1. HoTaO4 (C2/c), Cl on O's site, in the growth that favours it most: ML-r²SCAN with HSE06 band edges (remark: further charges may be stable) formation energy (E<sub>F</sub> = E<sub>g</sub>/2) 1.30 eV
2. NaV<sub>2</sub>O<sub>5</sub> (C2/m), Gd substituting for Na (Gd<sub>Na</sub>), defect formation energy minimized over growth conditions: ML-r²SCAN with HSE06 band edges (remark: further charges may be stable) formation energy (E<sub>F</sub> = E<sub>g</sub>/2) 0.07 eV
3. PbAs<sub>2</sub> (P4<sub>3</sub>2<sub>1</sub>2), vacancy on the As sublattice (V<sub>As</sub>), defect formation energy minimized over growth conditions: ML-r²SCAN with HSE06 band edges (remark: further charges may be stable) formation energy (E<sub>F</sub> = E<sub>g</sub>/2) 1.31 eV
4. Ca<sub>2</sub>PbO<sub>4</sub> (calcium plumbate) (Pbam), O self-interstitial (O<sub>i</sub>), defect formation energy minimized over growth conditions: ML-r²SCAN with HSE06 band edges (remark: further charges may be stable) formation energy (E<sub>F</sub> = E<sub>g</sub>/2) 2.08 eV
5. ThPI (R-3m), S substituting for P (S<sub>P</sub>): an ML model of the study of a defect (r²SCAN+rVV10, against HSE06's band edges) (remark: further charges may be stable) defect formation energy E<sub>f</sub> (E<sub>F</sub> at midgap, most favorable chemical potentials) -0.32 eV
6. AgZnGaS<sub>3</sub> (I-42d), S antisite on the Ag site (S<sub>Ag</sub>), defect formation energy minimized over growth conditions: ML-r²SCAN with HSE06 band edges (remark: further charges may be stable) formation energy (E<sub>F</sub> = E<sub>g</sub>/2) 1.77 eV
7. Sr2CoTaO6 (Fm-3m), La on Sr's site, in the growth that favours it most: ML-r²SCAN with HSE06 band edges (remark: further charges may be stable) formation energy (E<sub>F</sub> = E<sub>g</sub>/2) -0.47 eV
8. chalcopyrite copper aluminum ditelluride, H interstitial (H<sub>i</sub>): an ML model of the study of a defect (r²SCAN+rVV10, against HSE06's band edges) (remark: further charges may be stable) defect formation energy E<sub>f</sub> (E<sub>F</sub> at midgap, most favorable chemical potentials) 1.26 eV
9. LuTa<sub>3</sub>O<sub>9</sub> (Pnma), vacancy on the Ta sublattice (V<sub>Ta</sub>), defect formation energy minimized over growth conditions: ML-r²SCAN with HSE06 band edges (remark: further charges may be stable) formation energy (E<sub>F</sub> = E<sub>g</sub>/2) 5.73 eV
10. anticotunnite lithium oxide, H interstitial (H<sub>i</sub>), defect formation energy minimized over growth conditions: ML-r²SCAN with HSE06 band edges (remark: further charges may be stable) formation energy (E<sub>F</sub> = E<sub>g</sub>/2) 2.39 eV
11. Zn<sub>3</sub>In<sub>3</sub>Al<sub>4</sub>SnSbN<sub>12</sub> (P1), vacancy on the N sublattice (V<sub>N</sub>): an ML model of the study of a defect (r²SCAN, against HSE06's band edges) (remark: further charges may be stable) defect formation energy E<sub>f</sub> (E<sub>F</sub> at midgap, most favorable chemical potentials) 1.28 eV
12. MgSc2O4 (Fd-3m), interstitial Zn: an ML model of the study of a defect (r²SCAN, against HSE06's band edges) (remark: further charges may be stable) defect formation energy E<sub>f</sub> (E<sub>F</sub> at midgap, most favorable chemical potentials) 0.91 eV